Just to confirm, the room-temperature ML-estimated lattice thermal conductivity of CdSb2Te is 0.74 W m⁻¹ K⁻¹.
Assume the ML-estimated phonon thermal conductivity of InPTe3 is 0.70 W/(m K).
Ca3AlSb3's ML-estimated lattice contribution to the thermal conductivity is 0.9 W m⁻¹ K⁻¹.
Here, TaPrSi has an ML-estimated phonon thermal conductivity of 6.3 W/(m K).
The ML-estimated phonon thermal conductivity of Nd0.91Fe3.03Sn0.97Sb11.97 is roughly 0.74 W/(m K).